A fitted model's guesses for known or invented materials (not simulated directly).

ML-r²SCAN+rVV10 with HSE06 band edges gives P2/c InTaO4(110) on Fm-3m LaN(100) a conduction band lineup (InTaO4 measured from LaN) of 1.63 eV.
ML-r²SCAN+rVV10 with HSE06 band edges predicts that P-3m1 MgCl2(0001) on Pnma BaI2(001) has a conduction band lineup (MgCl2 measured from BaI2) of -0.26 eV.
ML-r²SCAN+rVV10 with HSE06 band edges gives Fm-3m Be2C(111) on Pm-3m BaSnO3(100) a conduction band lineup (Be2C measured from BaSnO3) of 2.37 eV.
ML-r²SCAN+rVV10 with HSE06 band edges gives C2/m In2Ge2O7(110) covered by I4/mmm Sr2TiO4(001) a conduction band lineup (Sr2TiO4 measured from In2Ge2O7) of 0.65 eV.
ML-r²SCAN+rVV10 with HSE06 band edges gives Imma Zn2SnO4(001) [spinel (100)] covered by F-43m GaAs(110) a conduction band lineup (GaAs measured from Zn2SnO4) of 0.83 eV.
ML-r²SCAN+rVV10 with HSE06 band edges gives C2/c BiVO4(110) covered by Pnma PrScO3(101) (remark: 4f levels left out) a conduction band lineup (PrScO3 measured from BiVO4) of 2.80 eV.
ML-r²SCAN+rVV10 with HSE06 band edges predicts that P6_3/mmc BaAgSb(0001) covered by I4/mmm OsAl2(001) has a conduction band lineup (OsAl2 measured from BaAgSb) of -0.44 eV.
ML-r²SCAN+rVV10 with HSE06 band edges gives Pnma SrHfO3(001) covered by Pnma LaFeO3(100) a conduction band lineup (LaFeO3 measured from SrHfO3) of -1.15 eV.
ML-r²SCAN+rVV10 with HSE06 band edges gives I4/mmm Cs2HgO2(001) on P4mm BaTiO3(100), fit 2 a conduction band lineup (Cs2HgO2 measured from BaTiO3) of 0.80 eV.
ML-r²SCAN+rVV10 with HSE06 band edges predicts that Pa-3 PtP2(110) covered by I4/mmm Sr2ZnN2(001) has a conduction band lineup (Sr2ZnN2 measured from PtP2) of 0.12 eV.
ML-r²SCAN+rVV10 with HSE06 band edges predicts that F-43m CuBr(110) covered by P4_2/mnm SnO2(100) has a conduction band lineup (SnO2 measured from CuBr) of -1.92 eV.
ML-r²SCAN+rVV10 with HSE06 band edges predicts that I-42m Cu2CdSnTe4(001) covered by P-4m2 AlGaAs2(100) [zincblende (110)] has a conduction band lineup (AlGaAs2 measured from Cu2CdSnTe4) of 0.78 eV.
ML-r²SCAN+rVV10 with HSE06 band edges predicts that I4/mmm Ba4As2O(001) on P63/mmc BN(0001) has a conduction band lineup (Ba4As2O measured from BN) of -0.87 eV.
ML-r²SCAN+rVV10 with HSE06 band edges gives Cmc2_1 Cs2Se3(010) covered by Ia-3d Y3Al5O12(100) a conduction band lineup (Y3Al5O12 measured from Cs2Se3) of 2.21 eV.
ML-r²SCAN+rVV10 with HSE06 band edges predicts that R-3c LaAlO3(01-12) covered by R-3 BiI3(0001), coincidence cell 3 has a conduction band lineup (BiI3 measured from LaAlO3) of -3.35 eV.
ML-r²SCAN+rVV10 with HSE06 band edges gives Cmcm CaSO4(100) on Fm-3m RbCl(100) a conduction band lineup (CaSO4 measured from RbCl) of 0.95 eV.
ML-r²SCAN+rVV10 with HSE06 band edges gives P2_1/m ZrS3(001) covered by R-3c InF3(10-14) a conduction band lineup (InF3 measured from ZrS3) of 0.13 eV.
ML-r²SCAN+rVV10 with HSE06 band edges gives P-43m Cu3NbS4(100) covered by Fm-3m HfO2(110), coincidence cell 2 a conduction band lineup (HfO2 measured from Cu3NbS4) of 1.70 eV.
ML-r²SCAN+rVV10 with HSE06 band edges gives Pnna SnWO4(010) covered by R-3m KPrO2(10-14) (remark: 4f levels left out) a conduction band lineup (KPrO2 measured from SnWO4) of 2.40 eV.
ML-r²SCAN+rVV10 with HSE06 band edges gives F-43m BeTe(100) on R-3m YOF(0001) a conduction band lineup (BeTe measured from YOF) of -0.35 eV.
ML-r²SCAN+rVV10 with HSE06 band edges predicts that Pnnm RuP2(101) covered by C2/c Ta2O5(100) has a conduction band lineup (Ta2O5 measured from RuP2) of 0.33 eV.
ML-r²SCAN+rVV10 with HSE06 band edges predicts that Pa-3 RuS2(100) on Fm-3m MgO(100) has a conduction band lineup (RuS2 measured from MgO) of -4.47 eV.
ML-r²SCAN+rVV10 with HSE06 band edges gives Fd-3m Ge(100) covered by Pa-3 MgTe2(100) a conduction band lineup (MgTe2 measured from Ge) of 0.19 eV.
ML-r²SCAN+rVV10 with HSE06 band edges gives R-3m Sb2Te2Se(0001) covered by P2_1/c LaVO4(011) a conduction band lineup (LaVO4 measured from Sb2Te2Se) of 1.51 eV.
ML-r²SCAN+rVV10 with HSE06 band edges predicts that P6_3mc BeO(11-20) covered by P4_2/nmc ZrO2(001) has a conduction band lineup (ZrO2 measured from BeO) of -4.04 eV.
ML-r²SCAN+rVV10 with HSE06 band edges predicts that P3_121 Te(10-10) covered by Pm-3m Ca3SnO(110) has a conduction band lineup (Ca3SnO measured from Te) of 0.46 eV.
ML-r²SCAN+rVV10 with HSE06 band edges gives P4_2/m PdS(101) covered by Fm-3m NaI(100), coincidence cell 2 a conduction band lineup (NaI measured from PdS) of 2.75 eV.
ML-r²SCAN+rVV10 with HSE06 band edges predicts that Fm-3m GeTe(110) covered by Fm-3m CaF2(110) has a conduction band lineup (CaF2 measured from GeTe) of 4.15 eV.
ML-r²SCAN+rVV10 with HSE06 band edges gives F-43m CuI(100) covered by R-3m NaInSe2(11-20) a conduction band lineup (NaInSe2 measured from CuI) of -1.90 eV.
ML-r²SCAN+rVV10 with HSE06 band edges gives F-43m InAs(110) covered by Fm-3m Li2O(111), coincidence cell 2 a conduction band lineup (Li2O measured from InAs) of 5.19 eV.
ML-r²SCAN+rVV10 with HSE06 band edges predicts that P6_3mc GaN(10-10) covered by F-43m ZnS(110) has a conduction band lineup (ZnS measured from GaN) of 0.36 eV.
ML-r²SCAN+rVV10 with HSE06 band edges predicts that Pm-3m SrTiO3(110) covered by Fm-3m K2Pt(110) has a conduction band lineup (K2Pt measured from SrTiO3) of 0.48 eV.